Neural-network predictions for possibly hypothetical materials (not first-principles results).

ML-r2SCAN with HSE06's shift run on amorphous Al47La28Zr19Hf6 oxynitride with 67% N (remark: a learned potential made the glass; this method failed a lab check) finished: estimated Tauc band gap = 3.27 eV